These calculated values have been blurred a little, so none is exact.

Result for C on the O site complexed with N on the O site in ferroelectric orthorhombic HfO₂, approximate PBE0 level, (0/-) thermodynamic transition level above the valence band edge: 4.24 eV.
The (0/-) thermodynamic transition level above the valence band edge obtained with approximate PBE0 for B on Mg's site in MgO (Fm-3m) is 6.80 eV.
Note on N on the O site in zircon (ZrSiO₄): (2+/+) thermodynamic transition level above the valence band edge with approximate DFT-r2SCAN is 0.57 eV.
For Ge on the Si site complexed with a vacancy on the N sublattice in beta-Si₃N₄, the (3+/+) thermodynamic transition level above the valence band edge at the approximate DFT-r2SCAN level of theory is about -0.73 eV.
For Ti on Hf's site next to interstitial H in HfO2 (Pca21), the (0/2-) thermodynamic transition level above the valence band edge expected from approximate DFT-r2SCAN is 3.9 eV.
For Ge on the Ga site complexed with Mg on the Ga site in β-Ga₂O₃ (C2/m), the (+/0) thermodynamic transition level above the valence band edge expected from approximate DFT-HSE06 is about 1.03 eV.
This section concerns Mg on the Hf site complexed with Nb on the Hf site in baddeleyite-type HfO₂, whose (2-/3-) thermodynamic transition level above the valence band edge in approximate PBE0 is about 4.54 eV.
The approximate DFT-r2SCAN functional places the (0/2-) thermodynamic transition level above the valence band edge for B on the Si site complexed with H in an interstitial position in sinoite (Si₂N₂O) (remark: B_Si–H_i(-2) is lower with its parts further apart) at about 4.4 eV.
We report the approximate PBE0 (3+/+) thermodynamic transition level above the valence band edge for Li on the Zn site complexed with S on the O site in ZnO (remark: Li_Zn–S_O(+3) has rearranged away from the named sites; Li_Zn–S_O(+3) may not be converged) as about 0.7 eV.
Modelling S at a substitutional site complexed with S at a substitutional site in C (Fd3̄m) with approximate DFT-HSE06, one finds that the (0/-) thermodynamic transition level above the valence band edge is about 3.47 eV.
The approximate PBE0 (2+/+) thermodynamic transition level above the valence band edge for F on O's site next to Hf on La's site in hexagonal La2O3 (P-3m1) is 5.3 eV.
Modelling P on Si's site in HfSiO4 (I41/amd) (remark: some electrons of P_Si(-3) may be the host's own; some electrons of P_Si(-5) may be the host's own; P_Si(-5) may not be converged) with approximate DFT-r2SCAN, one finds that the (3-/5-) thermodynamic transition level above the valence band edge is about 6.41 eV.
Modelling Hf on the Al site complexed with Hf on the Al site in corundum (Al₂O₃) with approximate DFT-HSE06, one finds that the (-/2-) thermodynamic transition level above the valence band edge is about 7.86 eV.
The approximate DFT-HSE06 (0/2-) thermodynamic transition level above the valence band edge for C on the N site complexed with H in an interstitial position in zinc-blende BN is 5.3 eV.
Turning to N on the O site complexed with Si on the La site in hexagonal La₂O₃, the approximate DFT-HSE06 (2+/0) thermodynamic transition level above the valence band edge amounts to 2.3 eV.
When Be on the Al site complexed with Sc on the Al site in AlN is treated with approximate PBE0, the (0/-) thermodynamic transition level above the valence band edge is 1.1 eV.
Entry for Y on the Al site complexed with the O self-interstitial in corundum (Al₂O₃) (remark: Y_Al–O_i(-2) is lower with its parts further apart): approximate DFT-r2SCAN (0/2-) thermodynamic transition level above the valence band edge = about 2.80 eV.
If approximate DFT-HSE06 is used for Be on the Ga site complexed with Mn on the Ga site in GaN, the resulting (+/0) thermodynamic transition level above the valence band edge is 0.9 eV.
